| Formula | Symmetry | Case | Method | Remark | Result |
|---|---|---|---|---|---|
| (40-1) monoclinic Sc2RuSn2 surface | C2/m | - | ML-r²SCAN | - | ΔE_S* (r2SCAN) -2.64 eV |
| amorphous B42Y28Si24P6 oxide | - | - | ML-r2SCAN+rVV10 | a learned potential made the glass | elastic modulus 70 GPa |
| Si15.2La13.1Al12.7O39N20.1 glass | - | - | ML-r²SCAN | a learned potential made the glass | ΔE_f -2.58 eV atom⁻¹ |
| monoclinic CaNi2TeO6 | P21/c | T = 300 K | ML-r2SCAN+U | - | isotopically pure lattice thermal conductivity 4.2 W m-1 K-1 |
| triclinic Pr8GeSi7 | P-1 | neutral Ge-site vacancy, μ_Ge at the Ge-rich limit | ML-r²SCAN | - | E_f 2.45 eV |
| orthorhombic SrCdO2 | Pna21 | temperature: 300 | ML-r²SCAN | - | mean κ_lat at 300 K with no phonon–isotope scattering (r2SCAN phonon BTE) 4.6 W m-1 K-1 |
| triclinic Li2Ti3ZnAg3SbO12 | P-1 | - | ML-r2SCAN+U | - | formation energy -2.14 eV atom⁻¹ |
| Pm-3m TiRe(100) on Fd-3m Si(110), fit 4 | - | - | ML-r2SCAN+rVV10 | this method failed a lab check | work of interfacial separation 5.02 J m⁻² |
| SiC:H glass (9 at.% Si, 37 at.% C and 54 at.% H, 2.224 g/cm3) | - | - | ML-r2SCAN+rVV10 | a learned potential made the glass | energy of formation 0.04 eV atom⁻¹ |
| amorphous Ta45Zr30Ge25 oxide | - | - | ML-r2SCAN with HSE06's shift | a learned potential made the glass; this method failed a lab check | estimated band gap energy by the Tauc method 4.94 eV |
| hexagonal carbon (0001)/indium nitride (11-20) Schottky contact | - | - | ML-r2SCAN+rVV10 with HSE06 band edges | this method failed a lab check | E_c − E_F at the interface -0.32 eV |
| amorphous Si71P17Fe12 oxide | - | - | ML-r2SCAN+rVV10 | a learned potential made the glass | ρ 2.48 g/cm^3 |